1. polar orthorhombic hafnia-structured HfO2(100)–CuPd(110) interface: ML-r2SCAN+rVV10 with HSE06 band edges Schottky barrier Φ_n 2.21 eV
2. GaP2F13 (R-3m): ML-hybrid DFT (HSE06) ε_∞ 1.86
3. SnHgBaTe4(110) surface (No. 40): ML-r2SCAN+rVV10 ionisation energy 5.55 eV
4. Co3CuLi5Si3S12 (No. 7): ML-r2SCAN+U E_f -0.95 eV per atom
5. NiTi3C(001) surface (No. 63): ML-RPBE energy of adsorption of NH (GGA-RPBE) -1.92 eV
6. HfO2(100) (P4_2/nmc)/SnF3(110) (Fm-3m) stack: ML-r2SCAN+rVV10 with HSE06 band edges ΔE_v (HfO2 relative to SnF3) -0.89 eV
7. Ba3Ag2S4 (C2/m), (20-1) surface: ML-r2SCAN+rVV10 ionisation energy 4.20 eV
8. Li3AsSe4(102) surface (No. 121): an ML model of the study of adsorption in HSE06 (starting from r2SCAN's structures) ΔE_ads(CO) at the HSE06 level -0.28 eV
9. Mg3Ba3Te2O12 (No. 230), neutral vacancy on the Mg sublattice, magnesium chemical potential at its upper limit: ML-DFT (r2SCAN) defect formation energy 9.48 eV
10. As(01-12) contact to 1L-MoSi2N4: ML-r2SCAN+rVV10 with HSE06 band edges (remark: this method failed a lab check) Schottky barrier Φ_n 0.78 eV
11. BaSrPbMn3O9 (P-1), (010) surface: ML-DFT (r2SCAN) ionisation energy 4.66 eV
12. RuLu2Se2S3(101) surface (No. 1), from the bulk band edges: ML-DFT (r2SCAN) ionisation energy 5.53 eV
13. MgSnB2O6 (No. 148): ML-DFT (r2SCAN) electronic dielectric permittivity ε_el (r2SCAN meta-GGA) 3.16
14. Ni7Ti3Ta14LaO48 (No. 64), neutral vacancy on the O sublattice, oxygen chemical potential at its upper limit: ML-DFT (r2SCAN) defect formation energy 5.52 eV
15. GaCoSr4O8 (No. 111): ML-r2SCAN+U E_f -2.41 eV per atom
16. glassy Zn33Ag20Te47 (at.%): ML-r2SCAN+rVV10 (remark: a learned potential made the glass) tensile modulus 39.7 GPa
17. SnCu5P (No. 123), neutral vacancy on the Cu sublattice, copper chemical potential at its upper limit: ML-DFT (r2SCAN) defect formation energy 0.06 eV
18. amorphous La0.9Ga0.1O1.5/4H-SiC gate stack: ML-r2SCAN with hybrid band edges (remark: a learned potential made the glass; this method failed a lab check) ΔE_c (La0.9Ga0.1O1.5 relative to 4H-SiC) 0.17 eV
19. GaP2IrCl(001) surface (No. 19), from the bulk band edges: ML-DFT (r2SCAN) ionisation energy 6.42 eV
20. Ga3Ni2Ba(130) surface (No. 63): ML-DFT (r2SCAN) E_surf 1.03 J/m^2
21. C36H42Mn (No. 5): ML-r2SCAN+rVV10 electron effective mass 11.3 m_0
22. CuGaSe2 (copper gallium diselenide) (No. 122), H interstitial defect: ML-hybrid DFT (HSE06) (remark: further charges may be stable) E(+1/0) - E_VBM 0.93 eV
23. GaZnKO3 (No. 36): ML-DFT (r2SCAN) electron effective mass 0.35 m_0
24. R-3m Y2C(0001) on P63/mmc Nb2AlC(0001): ML-r2SCAN+rVV10 (remark: this method failed a lab check) ideal work of separation (W_sep) 3.08 J/m^2
25. CsGeI3(11-20) (R3m)/SiGe(110) (F-43m) stack: ML-r2SCAN+rVV10 with HSE06 band edges ΔE_v (CsGeI3 relative to SiGe) 0.00 eV
26. amorphous Si6Ge9Te85: ML-hybrid DFT (HSE06) (remark: a learned potential made the glass) estimated band gap (tail states excluded) 1.26 eV
27. glassy Ge41Si40Se19 (at.%): ML-r2SCAN with HSE06's shift (remark: a learned potential made the glass; this method failed a lab check) estimated Tauc optical gap 0.89 eV
28. Ta11BSi24 (C2), (130) surface: ML-DFT (r2SCAN) E_surf 2.13 J/m^2
29. In2Ga5Al (P-1): ML-DFT (r2SCAN) Drude plasma frequency 8.05 eV
30. Tl(0001) contact to 1L-phosphorene: ML-r2SCAN+rVV10 with HSE06 band edges (remark: this method failed a lab check) Schottky barrier Φ_n 0.29 eV
31. Fm-3m MgS(100) on Pmn21 Te2SO7(010): ML-r2SCAN+rVV10 with HSE06 band edges ΔE_v (MgS relative to Te2SO7) 3.73 eV
32. SnAl2O4 (No. 40), H interstitial defect: an ML model of the study of a defect (r2SCAN, against HSE06's band edges) (remark: further charges may be stable) ΔE_f of the defect at midgap under optimal growth conditions for its formation 1.30 eV